Machine-learning estimates, not calculations

{"compound": "cubic CdTe (cadmium telluride)", "space_group": "No. 216", "system": "Cu hopping between interstitial positions, zinc-blende, doubly positive", "method": "ML-DFT-HSE06", "migration barrier [eV]": 0.44}
{"compound": "monoclinic ordered Hf0.5Zr0.5O2", "space_group": "No. 7", "system": "Sc-La pair (Sc(Zr)–La(Hf)), ordered alloy", "method": "ML-estimated DFT-HSE06", "remark": "shallow levels aren't counted", "(2+/+) level relative to the valence band maximum [eV]": 0.45}
{"compound": "cubic ZnS (zinc sulfide)", "space_group": "No. 216", "system": "Ta hopping between interstitial positions, zinc-blende, triply positive", "method": "ML-predicted DFT-HSE06", "migration barrier [eV]": 1.32}
{"compound": "diamond-cubic germanium", "system": "F-Mg pair (F(i)–Mg(Ge))", "method": "estimated DFT-HSE06", "binding energy for Fermi level in the middle of the gap (positive if bound) [eV]": 0.8}
{"compound": "cubic ZnTe (zinc telluride)", "space_group": "No. 216", "system": "Zn-vacancy-assisted migration of Zn-site Ti, zinc-blende, triply negative", "method": "ML-estimated DFT-r2SCAN", "migration barrier [eV]": 1.5}
{"compound": "α-quartz silica", "space_group": "No. 154", "system": "Li-Ca pair (Li(Si)–Ca(Si))", "method": "ML-DFT-HSE06", "remark": "shallow levels aren't counted", "(+/0) level relative to the valence band maximum [eV]": 1.61}
{"compound": "cubic GaAs (gallium arsenide)", "space_group": "No. 216", "system": "C hopping between interstitial positions, zinc-blende, doubly negative", "method": "surrogate DFT-r2SCAN", "migration barrier [eV]": 1.04}
{"compound": "cubic Sc2O3 (scandium oxide)", "space_group": "No. 206", "system": "Ni hopping between interstitial positions, bixbyite, singly positive", "method": "ML-DFT-r2SCAN", "migration barrier [eV]": 1.08}
{"compound": "hafnon (hafnium silicate)", "system": "Si-Nb pair (Si(Hf)–Nb(Hf))", "method": "ML-estimated DFT-HSE06", "binding energy for (Nb(Hf)-Si(Hf))³⁻ formed from Nb(Hf)⁻ + Si(Hf)²⁻ (positive if bound) [eV]": -0.13}
{"compound": "monoclinic ZrO2 (zirconia)", "space_group": "No. 14", "system": "Mo hopping between interstitial positions, monoclinic, net charge +6", "method": "surrogate DFT-r2SCAN", "migration barrier [eV]": 2.29}
{"compound": "monoclinic InGaZnO4 (IGZO)", "space_group": "No. 10", "system": "O-Ca pair (O(i)–Ca(In)), ordered alloy", "method": "estimated DFT-HSE06", "remark": "shallow levels aren't counted", "(+/0) level relative to the valence band maximum [eV]": 0.46}
{"compound": "bixbyite In2O3", "space_group": "Ia-3", "system": "Be on In's site next to In on O's site", "method": "surrogate DFT-HSE06", "binding energy for neutral pair from neutral constituents (positive if bound) [eV]": 3.36}
{"compound": "wurtzite gallium nitride", "system": "vacancy-Li pair (V(Ga)–Li(Ga))", "method": "ML-DFT-HSE06", "binding energy for (Li(Ga)-V(Ga))⁻ formed from Li(Ga)⁻ + V(Ga)⁰ (positive if bound) [eV]": 1.17}
{"compound": "cubic SiC (silicon carbide)", "space_group": "No. 216", "system": "Si-vacancy-assisted migration of Si-site Zr, 3C, singly negative", "method": "ML-DFT-r2SCAN", "migration barrier [eV]": 4.19}
{"compound": "monoclinic gallium oxide", "system": "N-Fe pair (N(i)–Fe(Ga))", "method": "estimated DFT-HSE06", "binding energy for Fermi level at the host's own trapped hole's level (positive if bound) [eV]": -0.38}
{"compound": "rutile tin dioxide", "space_group": "No. 136", "system": "Li-Ga pair (Li(Sn)–Ga(O))", "method": "ML-estimated DFT-HSE06", "remark": "shallow levels aren't counted", "donor ionization energy (+/0) [eV]": 0.58}
{"compound": "C", "space_group": "Fd-3m", "system": "O on C's site next to Pt on C's site", "method": "ML-predicted DFT-HSE06", "remark": "shallow levels aren't counted", "(-/2-) level relative to the valence band maximum [eV]": 4.25}
{"compound": "rutile GeO2", "space_group": "P42/mnm", "system": "F on O's site next to Zr on Ge's site", "method": "ML-predicted DFT-HSE06", "binding energy for Fermi level at the valence band maximum (positive if bound) [eV]": 0.17}
{"compound": "zinc-blende aluminum arsenide", "system": "Se-C pair (Se(As)–C(As))", "method": "surrogate DFT-HSE06", "binding energy for (C(As)-Se(As))⁰ formed from C(As)⁻ + Se(As)⁺ (positive if bound) [eV]": 0.38}
{"compound": "wurtzite aluminum nitride", "space_group": "No. 186", "system": "Sn-Ge pair (Sn(Al)–Ge(Al))", "method": "estimated DFT-HSE06", "binding energy for neutral pair from neutral constituents (positive if bound) [eV]": 1.58}
{"compound": "monoclinic hafnium oxide", "system": "N-Li pair (N(i)–Li(Hf))", "method": "estimated DFT-HSE06", "binding energy for (Li(Hf)-N(i))²⁺ formed from Li(Hf)⁰ + N(i)²⁺ (positive if bound) [eV]": 2.96}
{"compound": "β-silicon nitride", "space_group": "No. 176", "system": "S-O pair (S(N)–O(N))", "method": "estimated DFT-HSE06", "binding energy for neutral pair from neutral constituents (positive if bound) [eV]": 2.18}
{"compound": "sapphire (alumina)", "system": "Si-Mg pair (Si(O)–Mg(Al))", "method": "estimated DFT-HSE06", "binding energy for (Mg(Al)-Si(O))⁰ formed from Mg(Al)⁻ + Si(O)⁺ (positive if bound) [eV]": 0.76}
{"compound": "2H-MoS2", "space_group": "P63/mmc", "system": "Nb on Mo's site next to interstitial Be", "method": "ML-predicted DFT-HSE06", "remark": "shallow levels aren't counted", "donor ionization energy (+/0) [eV]": 0.07}
{"compound": "zinc-blende indium phosphide", "system": "Mn-Ga pair (Mn(i)–Ga(P))", "method": "estimated DFT-HSE06", "remark": "shallow levels aren't counted", "(2+/+) level relative to the valence band maximum [eV]": 0.22}
{"compound": "cubic calcium fluoride", "system": "O-Nb pair (O(F)–Nb(Ca))", "method": "ML-estimated DFT-HSE06", "remark": "shallow levels aren't counted", "(-/2-) level relative to the valence band maximum [eV]": 9.1}
{"compound": "tetragonal ZrSiO4 (zirconium silicate)", "space_group": "No. 141", "system": "Lu-Be pair (Lu(Zr)–Be(Zr))", "method": "surrogate DFT-HSE06", "remark": "shallow levels aren't counted", "(-/2-) level relative to the valence band maximum [eV]": 1.65}
{"compound": "cubic Y3Al5O12 (YAG)", "space_group": "No. 230", "system": "S hopping between interstitial positions, garnet, doubly positive", "method": "surrogate DFT-r2SCAN", "migration barrier [eV]": 1.23}
{"compound": "cubic ZnSe (zinc selenide)", "space_group": "No. 216", "system": "Zn-vacancy-assisted migration of Zn-site Si, zinc-blende, net charge 0", "method": "ML-DFT-r2SCAN", "migration barrier [eV]": 2.1}
{"compound": "rhombohedral LiTaO3 (lithium tantalate)", "space_group": "No. 161", "system": "As hopping between interstitial positions, rhombohedral, net charge +5", "method": "ML-DFT-r2SCAN", "migration barrier [eV]": 3.34}
{"compound": "YF3", "space_group": "Pnma", "system": "N migration by the interstitial mechanism, orthorhombic, charge -1", "method": "ML-DFT-HSE06", "migration barrier [eV]": 0.91}
{"compound": "c-boron nitride", "system": "Cu-P pair (Cu(i)–P(N))", "method": "ML-DFT-HSE06", "binding energy for (P(N)-Cu(i))⁺ formed from P(N)⁰ + Cu(i)⁺ (positive if bound) [eV]": 0.4}